Predictions of a model fitted to DFT for known or invented materials (not simulated directly).

- MgAs2O6 [P63/mcm]: ML-r2SCAN mean lattice thermal conductivity with one isotope of each element at 300 K by the Boltzmann equation in r2SCAN 18.7 W/(m K)
- Ga3NaO20P6 [C2221]: ML-r2SCAN formation energy -2.34 eV per atom